Estimated by a model fitted to DFT

Task: estimate the surrogate r²SCAN+rVV10 result for P-6m2 WC(10-11) on P63/mmc Tc(0001).
Answer: work of separation 4.92 J/m²

Task: estimate the surrogate r²SCAN+rVV10 result for the tantalum pentoxide (110)/titanium nitride (001) interface (remark: this method failed a lab check: a work of adhesion's change between two substrates).
Answer: work of separation 1.56 J/m²

Q: What does surrogate r²SCAN+rVV10 give for antimony trisulfide (100) (Pnma) with a Co2AlSi2(01-11) (P-3m1) overlayer (remark: this method failed a lab check: work of separation)?
A: The work of separation is 1.2 J/m².

Q: What does surrogate r²SCAN+rVV10 give for Pm-3m HoRh(110) on P6/mmm BaAg5(10-10)?
A: The work of separation is 1.95 J/m².